# Surrogate-model predictions for real and hypothetical materials

| Crystal | Theory | Remark | ρ [g/cm³] |
|---|---|---|---|
| non-crystalline Si0.68Ba0.19Zr0.13O0.777N0.689 | ML-r²SCAN+rVV10 | a learned potential made the glass | 3.80 |